Approximate values from a learned model for possibly hypothetical materials (not first-principles results):

ML-r²SCAN run on BaGa4Ge3 (space group P4/mmm, no. 123) finished: G = 24 GPa
ML-r2SCAN+rVV10 run on HgCd2Se2S (space group Imm2) finished: G = 14 GPa